- Mg2Ni3SbO8 [R-3m], (0001) surface: ML-RPBE DFT-RPBE adsorption energy E_ads of H -1.10 eV
- Ni6AsP2 [I4/mmm], (103) surface: an ML model of the study of adsorption in HSE06 (starting from r²SCAN+rVV10's structures) HSE06-calculated oxygen adsorption energy ΔE_O 0.56 eV
- Cu3Rh2Zn3 [P-62m], (10-10) surface: ML-r²SCAN r²SCAN ΔE_ads(O) 0.48 eV
- (110)-oriented HfIr2 surface [No. 139]: ML-RPBE DFT-RPBE adsorption energy E_ads of N -0.80 eV
- (110)-oriented BaAuZn2Ge surface [No. 107]: ML-RPBE RPBE-calculated adsorption energy E_ads for OH -0.84 eV
- K2Pd6B3 [P-3], (0001) surface: ML-RPBE RPBE-calculated adsorption energy E_ads for CH3 0.81 eV
- (0001)-oriented Sr3NbFe8 surface [No. 160]: an ML model of the study of adsorption in HSE06 (starting from r²SCAN's structures) ΔE_ads(H2O) at the HSE06 level -0.66 eV
- MgNi3 [P4/nmm], (001) surface: ML-RPBE DFT-RPBE adsorption energy E_ads of N -0.03 eV
- (011)-oriented Ca5Th35Cu16Ge16 surface [No. 66]: ML-RPBE DFT-RPBE adsorption energy E_ads of H -0.83 eV
- tungsten monocarbide (WC) [No. 187], (10-10) slab: an ML model of the study of adsorption in HSE06+D4 (starting from r²SCAN's structures) energy of adsorption of CO from the D4-corrected HSE06 hybrid functional -2.88 eV
- K2Al4OsO10 [P1], (001) surface: an ML model of the study of adsorption in HSE06 (starting from r²SCAN+rVV10's structures) ΔE_ads(CO) at the HSE06 level -0.46 eV
- ZnGeP2 [I-42d], (110) surface: ML-r²SCAN r²SCAN ΔE_ads(N) 0.88 eV
- (211)-oriented Co2FeIn surface [No. 225]: ML-RPBE RPBE-calculated adsorption energy E_ads for OH -0.41 eV
- (112)-oriented ScAlAs2 surface [No. 115]: an ML model of the study of adsorption in HSE06 (starting from r²SCAN+rVV10's structures) HSE06-calculated oxygen adsorption energy ΔE_O -0.38 eV
- (10-10)-oriented SnTa3O6 surface [No. 173]: ML-r²SCAN adsorption energy of CO calculated with the r²SCAN functional -1.73 eV
- (100)-oriented Ta4Au3 surface [No. 139]: ML-RPBE DFT-RPBE adsorption energy E_ads of H -0.65 eV
- (114)-oriented Zr4RuIr3 surface [No. 139]: an ML model of the study of adsorption in HSE06 (starting from r²SCAN+rVV10's structures) ΔE_ads(CO) at the HSE06 level -2.15 eV
- Ge4Ru3Au [Pmma], (101) surface: an ML model of the study of adsorption in HSE06 (starting from r²SCAN's structures) HSE06-calculated hydrogen adsorption energy ΔE_H -0.46 eV
- molybdic oxide (MoO3) [No. 63], (010) slab: ML-RPBE RPBE-calculated adsorption energy E_ads for OH 2.17 eV
- (10-11)-oriented Hf2Zr3Ga3 surface [No. 193]: ML-RPBE DFT-RPBE adsorption energy E_ads of H -1.11 eV
- (0001)-oriented Mn6AlP4 surface [No. 187]: an ML model of the study of adsorption in HSE06 (starting from r²SCAN's structures) HSE06-calculated hydrogen adsorption energy ΔE_H -0.83 eV
- (100)-oriented LaPt4Bi surface [No. 216]: an ML model of the study of adsorption in HSE06 (starting from r²SCAN's structures) ΔE_ads(CO) at the HSE06 level -1.66 eV
- (010)-oriented Zn2CdSeN4 surface [No. 8]: an ML model of the study of adsorption in HSE06+D4 (starting from r²SCAN+rVV10's structures) adsorption energy ΔE_O calculated with HSE06+D4 2.00 eV
- Mg7Ag2 [P-3m1], (10-13) surface: ML-RPBE DFT-RPBE adsorption energy E_ads of H -0.05 eV